Machine-learning estimates, not calculations

Pm-3m BaSnO3(110) on I-42d CdSiAs2(101) | estimated r2SCAN+rVV10 | work of separation 0.73 J/m²
TiSe(10-10) grown on V3Ge(110) | estimated r2SCAN+rVV10 | work of separation 3.23 J/m²
LaRu2(100) grown on Cu3NbS4(100) | estimated r2SCAN+rVV10 (remark: this method failed a lab check: work of separation) | work of separation 2.34 J/m²
Fm-3m Pt(100) on P63/mmc LiNbO2(0001) | estimated r2SCAN+rVV10 (remark: this method failed a lab check: work of separation) | work of separation 1.51 J/m²
ZrNi3(10-11) grown on CoSn(10-10) | estimated r2SCAN+rVV10 | work of separation 4.2 J/m²
P63/mmc MoS2(0001) on F-43m GaP(100) | estimated r2SCAN+rVV10 | work of separation 0.3 J/m²
TiGe2(111) grown on TbZn(110) | estimated r2SCAN+rVV10 | work of separation 2.24 J/m²
P63/mmc Co(10-11) on P63/mmc V2GaC(0001) | estimated r2SCAN+rVV10 | work of separation 5.28 J/m²